Surrogate-model predictions

ML-hybrid DFT (HSE06) predicts that K at the Al position complexed with Co at an interstitial site in alpha-aluminium oxide (remark: shallow levels aren't counted) has an acceptor ionization energy (-/0) of 4.35 eV.
estimated hybrid DFT (HSE06) gives B at the Ga position complexed with C at an interstitial site in gallium monoarsenide (GaAs) (remark: shallow levels aren't counted) a (+/2+) CTL above the VBM of 0.11 eV.
ML-predicted hybrid DFT (HSE06) predicts that Ta at the Hf position complexed with Co at an interstitial site in baddeleyite-type hafnium dioxide (remark: shallow levels aren't counted) has an acceptor ionization energy (-/0) of 5 eV.
estimated hybrid DFT (HSE06) predicts that Re at the C position complexed with Li at an interstitial site in 4H-carborundum in P6_3mc (remark: shallow levels aren't counted) has a (+/2+) CTL above the VBM of 1.9 eV.
ML-hybrid DFT (HSE06) predicts that interstitial Cr next to interstitial Li in hexagonal La2O3 in P-3m1 (remark: shallow levels aren't counted) has a (2+/3+) CTL above the VBM of 2.75 eV.
ML-hybrid DFT (HSE06) gives In at the Al position complexed with a vacancy on the La sublattice in rhombohedral lanthanum aluminum oxide in R-3c (remark: shallow levels aren't counted) a (+/2+) CTL above the VBM of 0.21 eV.
ML-predicted hybrid DFT (HSE06) gives Ge at the Si position complexed with Mn at an interstitial site in β-trisilicon tetranitride (remark: shallow levels aren't counted) a (+/2+) CTL above the VBM of 1.55 eV.
ML-predicted hybrid DFT (HSE06) predicts that Zr at the Sn position complexed with Cl at an interstitial site in tetragonal tin(II) oxide (remark: shallow levels aren't counted) has a (-/+) CTL above the VBM of 0.47 eV.
ML-estimated hybrid DFT (HSE06) gives Ga on N's site next to W on Al's site in wurtzite AlN in P63mc (remark: shallow levels aren't counted) a (2-/-) CTL above the VBM of 5.04 eV.
ML-hybrid DFT (HSE06) gives Ca on B's site next to interstitial F in BN in F-43m (remark: shallow levels aren't counted) an acceptor ionization energy (-/0) of 2.19 eV.
ML-estimated hybrid DFT (HSE06) predicts that Be at the Si position complexed with Ge at the Si position in α-quartz silicon(IV) oxide (remark: shallow levels aren't counted) has a (0/+) CTL above the VBM of 0.39 eV.
surrogate hybrid DFT (HSE06) predicts that Na at the Ge position complexed with Sb at the Ge position in rutile germanium oxide (remark: shallow levels aren't counted) has a (2-/-) CTL above the VBM of 1.43 eV.
ML-hybrid DFT (HSE06) gives N on O's site next to a vacancy of N in Si2N2O in Cmc21 (remark: shallow levels aren't counted) a (2-/-) CTL above the VBM of 4.29 eV.
ML-hybrid DFT (HSE06) gives Cu at an interstitial site complexed with Li at an interstitial site in elemental silicon (Si) (remark: shallow levels aren't counted) a (+/2+) CTL above the VBM of 0.6 eV.
ML-predicted hybrid DFT (HSE06) predicts that Mg on Cu's site next to Zr on Cu's site in Cu2O in Pn-3m (remark: shallow levels aren't counted) has a (+/2+) CTL above the VBM of 1.01 eV.
ML-hybrid DFT (HSE06) gives Si at the Sn position complexed with a vacancy on the O sublattice in rutile tin(IV) oxide in P4_2/mnm (remark: shallow levels aren't counted) a (+/2+) CTL above the VBM of 2.79 eV.